GaS(0001) covered by ZnWO4(010) | ML-r2SCAN+rVV10 with HSE06 band edges | valence-band offset (ZnWO4 minus GaS): -1.91 eV